Estimated by a model fitted to DFT

estimated r²SCAN run on SiC (P63mc), Ti migration by the vacancy mechanism, 4H, on Si's site, paired with a vacancy of Si, charge -2 finished: migration barrier = 3.71 eV
ML-estimated r²SCAN run on monoclinic ZrO2, interstitial Bi (Bi_i) diffusion, charge state +5 finished: migration barrier = 2.42 eV
ML-HSE06 run on monoclinic Ga2O3, Zr_Ga–N_i pair (remark: shallow levels aren't counted) finished: ε(+2/+1) − E_v = 1.82 eV
surrogate HSE06 run on alpha-Al2O3, Be_Al–Li_Al pair finished: pair binding energy (Fermi level at the conduction band minimum, positive if bound) = -0.94 eV